| compound | symmetry | case | theory | remark | result |
|---|---|---|---|---|---|
| BaMnGeSe4 | Pnma | - | ML-r2SCAN+rVV10 | - | CBM effective mass 0.76 m₀ |
| LaHf7ZrRh2IO20 | #2 | - | ML-r²SCAN | without LO-TO splitting | maximum zone-center phonon frequency (no LO-TO splitting) 762 1/cm |
| CrAs2O6 | #176 | - | ML-r²SCAN | - | compression modulus 46.4 GPa |
| MnCo3Ta2(103) surface | #123 | - | ML-r2SCAN+rVV10 | - | work function Φ 4.73 eV |
| Sc2Be2C2S | #166 | neutral Be vacancy defect, μ_Be at the Be-rich limit | ML-r2SCAN+rVV10 | - | formation enthalpy 2.31 eV |
| Sr2SeCl2 | #164 | - | ML-r2SCAN+rVV10 | - | CBM effective mass 0.59 m₀ |
| TiFe2Ga/AlGaN2(10-10) stack | - | - | ML-r²SCAN | - | interfacial energy 1.25 J/m2 |
| CrPt3S6 | Cmmm | - | ML-HSE06 | - | predicted band gap Eg 0.51 eV |
| Mg3Al3Ni4Pd2 | #38 | - | ML-r²SCAN | - | resistivity ρ at 300 K 10.5 μΩ cm |
| cubic NiAl(110)/rhombohedral GeSb2Te4(0001) junction | - | - | ML-r2SCAN+rVV10 | this method failed a lab check | work of separation (WoS) 0.76 J/m2 |
| S3Ga | #221 | - | ML-r²SCAN | - | predicted band gap Eg 0.00 eV |
| In0.0625Al0.875Ga0.0625N–InN heterointerface, strained to ZnO (0001) | - | - | ML-HSE06 + SOC | this method failed a lab check | valence band offset ΔEv (positive if lower in InN) -1.13 eV |
| AlC3N5(001) surface | #59 | - | ML-r2SCAN+rVV10 | - | surface formation energy 0.18 J/m2 |
| amorphous sodium-boron-nitrogen (42 at.% Na, 5 at.% B and 53 at.% N, mass density 2.474 g cm⁻³) | - | - | ML-r2SCAN+rVV10 | a learned potential made the glass | formation energy per atom (E_form) -0.42 eV/atom |
| amorphous Si18.1Mg15Y6.3O60.6 | - | - | ML-r²SCAN | a learned potential made the glass | formation energy per atom (ΔEf) -3.09 eV/atom |
| Eu2MgNpO6 | #71 | - | ML-HSE06 | - | predicted band gap Eg 0.04 eV |
| Al3AsSe3 | Cm | - | ML-r2SCAN and r2SCAN+rVV10 | - | electronic part of the relative permittivity (εel) 6.12 |
| Sc5Si3 | C2/m | - | ML-r²SCAN | - | plasma energy 1.78 eV |
| Rb13O5F3 | Cmcm | - | ML-HSE06 | - | predicted band gap Eg 1.94 eV |
| CuAsO4 | #12 | Mg substituting for Cu | ML-HSE06 | further charges may be stable | (+1/0) charge transition level above the VBM 0.40 eV |
| Ga4PdO8 | Pnma | neutral Pd vacancy, Pd-rich | ML-r²SCAN | - | formation enthalpy 6.89 eV |
| Na8TaNb7O24 | #146 | migration of the Na vacancy, ion charge: 1, path: the easiest | ML-r2SCAN on a learned potential's paths | - | activation barrier for hopping 1.12 eV |
| MoSi2N4 monolayer in contact with Cu(111) | - | - | ML-r2SCAN+rVV10 | - | ideal work of separation (unrelaxed) 0.44 J/m2 |
| amorphous Y17.3Si12.4Al7.9O62.5 | - | - | ML-r2SCAN with HSE06's shift | a learned potential made the glass; this method failed a lab check | predicted Tauc bandgap Eg 6.13 eV |
| Ca3CdO4 | #129 | - | ML-r²SCAN | - | electronic part of the relative permittivity (εel) 3.99 |
| Ti3Cu2Zn | #10 | - | ML-r²SCAN | - | compression modulus 129 GPa |
| amorphous SiO2–HfO2 dielectric stack incorporating a layer of C–Dy–O with cation fractions of 50% C and 50% Dy | - | - | ML-r²SCAN | a learned potential made the glass; this method failed a lab check; the HfO2 is largely crystalline | gate threshold voltage shift -0.403 V |
| CaO (calcia) | #225 | (100) surface | an ML model of the study of adsorption in HSE06+D4 (starting from r2SCAN's structures) | - | E_ads of OH (HSE06+D4) 1.81 eV |
| HfMoS(001) surface | #129 | - | ML-RPBE | - | E_ads(N) from RPBE 1.38 eV |
| tetragonal InGaP2(100) [zincblende (110)] with a B1 LiF(100) overlayer | - | - | ML-r2SCAN+rVV10 with HSE06 band edges | - | valence band offset ΔEv (positive if lower in InGaP2) -5.08 eV |
| MgZn4O5 | #87 | - | ML-r²SCAN | - | effective mass of holes 1.25 m₀ |
| In16TeAs15 | #217 | - | ML-r2SCAN+rVV10, quasi-harmonic to first order | - | r²SCAN orientation-averaged coefficient of linear thermal expansion at room temperature 5.2 ×10⁻⁶ K⁻¹ |